Estimated by a model fitted to DFT

When F migration by the interstitial mechanism in GaN [P63mc] (wurtzite, charge +1) is calculated with ML-HSE06, the migration barrier is 2.2 eV. We ran ML-predicted HSE06 on a complex of Mn at a Hf site and W at a Hf site in HfO2 [Pca21] and found that its binding energy at E_F = the host's own trapped hole's level is -0.65 eV.